{"compound": "amorphous B65Si17Ta15Co3", "method": "ML-r2SCAN", "remark": "a learned potential made the glass; the modulus is about 15% above a fully relaxed glass's", "modulus of elasticity [GPa]": 207}
{"compound": "amorphous Si95Co5 oxide", "method": "ML-r²SCAN+rVV10", "remark": "a learned potential made the glass", "energy of formation ΔE_f [eV per atom]": -2.95}
{"compound": "AgGaTeSe", "space_group": "#9", "method": "ML-r²SCAN and r²SCAN+rVV10", "ε_s": 11.5}
{"compound": "MnSiNi2", "space_group": "R3c", "method": "ML-r2SCAN", "compression modulus [GPa]": 176}
{"compound": "Pd(001) on KCl(110) (rock salt structure)", "method": "ML-r²SCAN+rVV10", "remark": "this method failed a lab check", "work of separation [J/m^2]": 0.66}
{"compound": "glassy 47.1In2O3-35.3GeO2-17.6SnO2 (mol%)", "method": "ML-r²SCAN+rVV10", "remark": "a learned potential made the glass", "modulus of elasticity [GPa]": 102}
{"compound": "CuRhZrS4", "space_group": "#91", "method": "ML-r2SCAN", "remark": "without LO-TO splitting", "highest Γ-point phonon frequency [cm-1]": 390}
{"compound": "ordered Sn0.75Si0.25O2", "space_group": "#71", "method": "ML-r²SCAN, quasi-harmonic to first order", "mean linear thermal expansion coefficient at 300 K from r2SCAN [ppm/°C]": 5.2}